A fitted model's guesses (not first-principles results)

Calculations on Ba4PtO6 [R-3c, rhombohedral] with ML-r²SCAN yield a longitudinal speed of sound of 4.41 km/s.